## a-As27S62Se8Si3
ML-r2SCAN+D3 results
remark: a learned potential made the glass
energy of formation: -0.1 eV atom⁻¹

## C11H9ISe2 (P-1, No. 2)
ML-r2SCAN+rVV10 results
effective mass of holes: 4 m₀

## Mg in W at 450 K
ML-r2SCAN results
ΔG_seg (bulk → GB): -0.8 eV

## Nb2BiO7 (P2, No. 3)
ML-r2SCAN results
estimated energy gap: 1.0 eV

## C2H20CuLi2N6S22As6 (P-1, No. 2), (1 0 0) facet, from the bulk band edges
ML-HSE06 results
IP: 6.4 eV

## MgCdSiAg2S5 (P-1, No. 2)
ML-r2SCAN and r2SCAN+rVV10 results
high-frequency dielectric constant ε_∞: 5.4

## In0.4375Ga0.5625As/GaAs0.125P0.625Sb0.25 on Si(110)
ML-HSE06 with spin–orbit coupling results
remark: this method failed a lab check
electron barrier from In0.4375Ga0.5625As into GaAs0.125P0.625Sb0.25: 0.4 eV

## USm2O6 (P-3m1, No. 164)
ML-r2SCAN results
bulk modulus K: 185 GPa